Surrogate-model predictions for known or invented materials:

[ML-r²SCAN+rVV10] Ge17As28Se55 glass (remark: a learned potential made the glass): formation energy = -0.10 eV/atom
[ML-r²SCAN+rVV10] 37.9In2O3–49.7ZnO–12.4MgO glass (mol%) (remark: a learned potential made the glass): formation energy = -1.78 eV/atom
[ML-r²SCAN+rVV10] 71.8TeO2–28.2B2O3 glass (mol%) (remark: a learned potential made the glass): formation energy = -1.61 eV/atom
[ML-r²SCAN+rVV10] amorphous Hf58Cr42 oxide (remark: a learned potential made the glass): formation energy = -3.02 eV/atom